Task: estimate the ML-r²SCAN result for amorphous Si63Y25Ta12 oxynitride with 12% N (remark: a learned potential made the glass).
Answer: estimated E<sub>g</sub> including tail states 3.50 eV